* Sb2O4Br5 (space group P1, no. 1): ML-r2SCAN+rVV10 stiffness matrix element C66 6.7 GPa
* C26H30Mg2N4O10 (space group P-1): ML-r2SCAN+rVV10 stiffness matrix element C66 10.2 GPa
* Mg5MoPt6 (space group Immm, no. 71): ML-r2SCAN stiffness matrix element C66 92.0 GPa
* La3TaTi3Nb2Ir6 (space group Cmm2, no. 35): ML-r2SCAN stiffness matrix element C66 49.1 GPa
* LaAg4In8 (space group I4/mmm, no. 139): ML-r2SCAN stiffness matrix element C66 21.0 GPa
* VMoTe4 (space group Pm): ML-r2SCAN+rVV10 stiffness matrix element C66 31.8 GPa
* Y4ScSe2 (space group Cmcm): ML-r2SCAN+rVV10 stiffness matrix element C66 54.0 GPa
* SrScGa3S7 (space group P21, no. 4): ML-r2SCAN stiffness matrix element C66 21.7 GPa